Estimates for ideal, clean interfaces

ML-r2SCAN+rVV10 gives ZrPtGe(001) on top of MnPt(001) a work of separation of 3.91 J/m². ML-r2SCAN+rVV10 predicts that P63/mmc V2GaC(0001) on Pnma GeS(100) (remark: this method failed a lab check: work of separation) has a work of separation of 2.95 J/m². ML-r2SCAN+rVV10 gives Cd(10-11) on top of Zr3O(11-23) a work of separation of 2.68 J/m². ML-r2SCAN+rVV10 predicts that R-3m Ca2AsI(0001) on R-3m KLaO2(0001) has a work of separation of 0.19 J/m². ML-r2SCAN+rVV10 predicts that Pt2Ge(10-10) on top of Zr3Al3C5(0001) has a work of separation of 3.39 J/m². ML-r2SCAN+rVV10 gives Cmcm Hf3AlN(001) on Fm-3m ErSb(100) a work of separation of 1.99 J/m². ML-r2SCAN+rVV10 gives P4132 Nb3Al2C(110) on Fm-3m Li2Se(110) (remark: this method failed a lab check: work of separation) a work of separation of 1.25 J/m². ML-r2SCAN+rVV10 gives β-W(100) on top of Ta5N6(10-10) a work of separation of 5.4 J/m².